Predictions of a model fitted to DFT for known or invented materials.

At the ML-DFT (r2SCAN) level, Al$_{4}$CuPt$_{5}$ [P4/mmm] shows a cohesive energy of 5.59 eV/atom. At the ML-DFT (r2SCAN) level, Rh$_{2}$Hf$_{2}$La [I4/mmm] shows a cohesive energy of 6.27 eV/atom. At the ML-r2SCAN+rVV10 level, Ag1 Br9 H6 Mn3 U1 [R-3, rhombohedral] shows a cohesive energy of 3.14 eV/atom. At the ML-DFT (r2SCAN) level, Hf5Pb2C3 [I4/mmm] shows a cohesive energy of 6.79 eV/atom. At the ML-r2SCAN+rVV10 level, Ba3Si2GeTeS [Pbcn] shows a cohesive energy of 4.55 eV/atom. At the ML-DFT (r2SCAN) level, SnCuIrRh [F-43m] shows a cohesive energy of 5.13 eV/atom. According to ML-DFT (r2SCAN), Fe$_{3}$Mg [P4/nmm] has a cohesive energy of 3.83 eV/atom. At the ML-DFT (r2SCAN) level, Ni$_{2}$Cu$_{3}$MnTe$_{8}$ [R3m] shows a cohesive energy of 3.19 eV/atom. At the ML-DFT (r2SCAN) level, Cu$_{2}$WV [Pmm2] shows a cohesive energy of 5.00 eV/atom. At the ML-DFT (r2SCAN) level, Ti$_{4}$Cd$_{2}$N$_{3}$ [P-6m2] shows a cohesive energy of 5.27 eV/atom. At the ML-r2SCAN+rVV10 level, Ag$_{5}$In$_{12}$Sc$_{8}$S$_{35}$ [Pmn2$_{1}$] shows a cohesive energy of 4.23 eV/atom. At the ML-DFT (r2SCAN) level, Zn$_{16}$IrSc$_{2}$ [Pmc2$_{1}$] shows a cohesive energy of 2.26 eV/atom.